Surrogate-model predictions

m-hafnia, pair made of calcium on the hafnium site and arsenic on the oxygen site (Ca<sub>Hf</sub>–As<sub>O</sub>); ML-predicted HSE06; E<sub>b</sub> (As<sub>O</sub><sup>0</sup> + Ca<sub>Hf</sub><sup>-2</sup> ⇌ (As<sub>O</sub>-Ca<sub>Hf</sub>)<sup>-2</sup>, positive = bound) 0.37 eV
ZrSiO4 (I41/amd), Sb migration by the interstitial mechanism, zircon-type, charge +1; surrogate HSE06; migration barrier 0.6 eV
GaN (gallium nitride), pair made of selenium on the nitrogen site and magnesium on the gallium site (Se<sub>N</sub>–Mg<sub>Ga</sub>); estimated HSE06; E<sub>b</sub> (neutral defects, positive = bound) 3.69 eV
wurtzite ZnO (P63mc), N on O's site next to interstitial Ni; ML-predicted HSE06; E<sub>b</sub> (p-type limit, E<sub>F</sub> = E<sub>v</sub>, positive = bound) -0.98 eV